Crystal, Symmetry, Method, Imaginary part of the interband dielectric function at 3 eV
Ca8SbAsAu6, "Pca21, #29", ML-r2SCAN meta-GGA, 7.60
Sc3Si2, "P42/mnm, #136", ML-r2SCAN meta-GGA, 11.6
Ir2MoAs, "Fm-3m, #225", ML-r2SCAN meta-GGA, 26.9
La2Ni6Ge, "R-3m, #166", ML-r2SCAN meta-GGA, 13.7
Ta2Ti3Ra, "P63/mmc, #194", ML-r2SCAN meta-GGA, 14.8
Y2Ag3Bi2, Cmmm, ML-r2SCAN meta-GGA, 14.7
Sc4IrGa12, "Im-3m, #229", ML-r2SCAN meta-GGA, 19.0
ZrScNiZn, "I-4m2, #119", ML-r2SCAN meta-GGA, 14.3
CaPdGa6, "P4/mmm, #123", ML-r2SCAN meta-GGA, 16.8
Mo6IrC4, "Cmcm, #63", ML-r2SCAN meta-GGA, 18.0
MnRu3C, P-42c, ML-r2SCAN meta-GGA, 23.1
PdInGa3, "P21/m, #11", ML-r2SCAN meta-GGA, 12.4